Rough figures, taken from calculations and perturbed at random.

With exchange and correlation described by approximate r2SCAN+rVV10 with HSE06 band edges, the conduction band offset of CaCN$_2$ with respect to AlInAs$_2$ for CaCN$_2$(11$\bar{2}$0)/AlInAs$_2$(112) [zincblende (110)] is 0.98 eV.
We report the approximate r2SCAN+rVV10 with HSE06 band edges conduction band offset of La$_2$Hf$_2$O$_7$ with respect to SrO for La$_2$Hf$_2$O$_7$(110)/SrO(100) as about 0.5 eV.
With approximate r2SCAN+rVV10 with HSE06 band edges, the conduction band offset of Pb$_2$ZrTiO$_6$ with respect to ZnAl$_2$O$_4$ for Pb$_2$ZrTiO$_6$(110) [perovskite (100)]/ZnAl$_2$O$_4$(100) is -1.71 eV.
The approximate r2SCAN+rVV10 with HSE06 band edges result for the conduction band offset of WS$_2$ with respect to AlGaN$_2$ of P63/mmc WS2(0001) on Pmc21 AlGaN2(100) [wurtzite (11-20)] is about -1.76 eV.
Approximate r2SCAN+rVV10 with HSE06 band edges conduction band offset of Ge$_2$ON$_2$ with respect to Ta$_3$N$_5$ for Cmc21 Ge2ON2(110) on Cmcm Ta3N5(110): about 1.52 eV.
